Learned estimates of DFT results for real and hypothetical materials (not first-principles results).

Pt₈SnMg₄Hf₃ in #1 by ML-r²SCAN => plasmonic quality −ε1/ε2 at 633 nm 0.14
RhZn₃Ca₃I in #63 by ML-r²SCAN => plasmonic quality −ε1/ε2 at 633 nm 0.29